| Crystal | Symmetry | Case | Functional | Remark | Result |
|---|---|---|---|---|---|
| cubic HfO₂ (111)/hexagonal Ti₅Si₃ (101̄0) interface | - | - | ML-r²SCAN+rVV10 | this method failed a lab check | work of separation per unit area 2.65 J/m2 |
| NaMg₃InTe₅ | P2₁3, no. 198 | - | ML-r²SCANh | without LO-TO splitting | highest-frequency Γ mode without LO–TO splitting 280 1/cm |
| Ti₀.₆₁La₀.₂₅Ta₀.₁₄ metallic glass | - | - | ML-r2SCAN | a learned potential made the glass | formation energy E_f 0.23 eV atom⁻¹ |
| manganese tetraborate | Amm2, no. 38 | - | ML-r²SCAN+U and HSE06 | - | clamped-ion dielectric permittivity ε(∞) 3.05 |
| strontium stannate | R3̄, no. 148 | oxygen vacancy (V_O) | ML-r²SCAN with HSE06 band edges | further charges may be stable | (+/0) charge transition level above the VBM 2.78 eV |
| bismuth | C2/m, no. 12 | Ba as a dilute alloying solute | ML-r²SCAN+rVV10 | - | solution energy relative to the elemental solute -1.81 eV |
| Ti₄CSe₅ | C2/m, no. 12 | - | ML-r2SCAN | - | predicted VBM–CBM gap 0.00 eV |
| trigonal Li₂ZrF₆ (101̄0)/cubic GaAs (111)B interface | - | - | ML-r²SCAN+rVV10 | this method failed a lab check | work of separation per unit area 0.33 J/m2 |
| Ni12RhGa3 | P4/mmm | - | ML-r2SCAN | - | bulk modulus 207 GPa |
| CaAgScS₃ | P2₁/m, no. 11 | scandium-site hafnium (Hf_Sc), at the chemical potential limit most favorable to the defect | ML-r²SCAN with HSE06 band edges | further charges may be stable | formation energy (EF = Eg/2) 0.45 eV |
| Mn5V12Fe10O45 | P-6 | - | ML-r²SCAN and HSE06 | - | εs 17.5 |
| CuSc₃O₆ | P3̄1m, no. 162 | - | ML-r2SCAN | - | mh* 3.01 m0 |
| Rb₃CuSe₂ | R3̄c, no. 167 | selenium vacancy (V_Se) | ML-r²SCAN with HSE06 band edges | further charges may be stable | (0/-) charge transition level above the VBM 2.99 eV |
| Mn₃Al₆Cu₂₅Ag₂Po₄ | P4/mmm, no. 123 | - | ML-r2SCAN | - | formation energy per atom -0.10 eV atom⁻¹ |
| amorphous Se16Ge16Zn6Te62 | - | - | ML-r²SCAN+rVV10 | a learned potential made the glass | mass density 5.26 g/cm^3 |
| Ta8La3Se | P4mm | - | ML-r²SCAN+rVV10 | - | shear modulus μ 35.4 GPa |
| Nb (110) coating on SnO₂ (110) | - | - | ML-r²SCAN+rVV10 with HSE06 band edges | - | Schottky barrier Φn -0.49 eV |
| F-43m CdS(110) on F-43m ZnS(111)B, fit 4 | - | - | ML-r²SCAN+rVV10 with HSE06 band edges | - | valence band offset Ev(CdS) − Ev(ZnS) -0.04 eV |
| MgZn₂Se₃ | Cc, no. 9 | selenium-site chlorine (Cl_Se) | ML-r²SCAN with HSE06 band edges | further charges may be stable | (0/-) charge transition level above the VBM 2.81 eV |
| PtSn₂Bi₂Se₂ (100) surface | C2/m, no. 12 | - | ML-r²SCAN+rVV10 | - | WF 4.34 eV |
| a-Zr₀.₆₁Ba₀.₂₅Bi₀.₁₄O₁.₆₈ | - | - | ML-r²SCAN+rVV10 | a learned potential made the glass | mass density 5.79 g/cm^3 |
| amorphous Zr62Lu20Y10La8 oxide | - | - | ML-r²SCAN+rVV10 | a learned potential made the glass | formation energy E_f -3.74 eV atom⁻¹ |
| tetragonal BiOI (001) on monoclinic YTaO₄ (010) | - | - | ML-r²SCAN+rVV10 with HSE06 band edges | - | valence band offset Ev(BiOI) − Ev(YTaO₄) 1.49 eV |
| Ir₃Al₂ | P3̄m1, no. 164 | neutral aluminum vacancy (V_Al), Al-rich conditions | ML-r2SCAN | - | energy of formation 3.97 eV |